Approximate values from a learned model (not first-principles results):

According to ML-r2SCAN+rVV10, the (001) surface of MnSiS3 [C2/m] has an ionization energy of 5.96 eV.
According to ML-r2SCAN+rVV10, the (100) surface of Mg3SbN [Pm-3m] has an ionization energy of 4.31 eV.
According to ML-r2SCAN+rVV10, the (0 1 0) Zn2HgMgS4 surface [Pmn21] has an ionization energy of 6.43 eV.
At the ML-r²SCAN level, the (1 0 0) La3AcSi4O13 surface [P-1] shows an ionization energy of 5.82 eV.
According to ML-r²SCAN, the (0 1 0) LaSc13MnCu7O30 surface [C2/m] has an ionization energy of 5.20 eV.
At the ML-r²SCAN level, the (0 1 0) Ag2ZnSnSe2S2 surface [Pc] shows an ionization energy of 5.89 eV.
At the ML-r²SCAN level, the (111) surface of SrAcGaSiO6 [P21/m] shows an ionization energy of 5.77 eV.
According to ML-r2SCAN+rVV10, the (1 0 1) Co3MoTeO8 surface [P21212] has an ionization energy of 5.48 eV.
According to ML-r2SCAN+U+rVV10, the (1 1 2) AgZn2F6 surface [C2/m] has an ionization energy of 8.12 eV.
At the ML-r2SCAN+rVV10 level, the (130) surface of CaAgTaS4 [Cmcm] shows an ionization energy of 5.99 eV.
According to ML-r2SCAN+rVV10, the (010) surface of CuMnGe2N4 [Pc] has an ionization energy of 4.79 eV.
At the ML-r²SCAN level, the (10-10) InCoO3 surface [P63/mmc] shows an ionization energy of 5.20 eV.